Values estimated by a neural network (not first-principles results).

ML-r2SCAN+rVV10 run on (S8)3(AsCl3) in #160 finished: effective mass of electrons = 2.61 m₀
ML-r2SCAN, without spin-orbit coupling, over all directions run on YTa3O9 in P21/m finished: effective mass of electrons = 1.10 m₀
ML-r2SCAN+U+rVV10 run on rubidium nickel indium chloride RbNiInCl6 in #149 finished: effective mass of electrons = 20.5 m₀
ML-r2SCAN+rVV10 run on Al3Cd5In2Sb5S5 in #1 finished: effective mass of electrons = 0.131 m₀